| Crystal | Symmetry | System | Method | Ionization energy [eV] |
|---|---|---|---|---|
| (210) In$_2$O$_7$Tc$_2$ surface | Fd$\bar{3}$m | from the bulk band edges | ML-HSE06 | 6.09 |
| zirconium diphosphate (ZrP$_2$O$_7$) | Pnnm | (110) surface plane, from the bulk band edges | ML-HSE06 | 10.59 |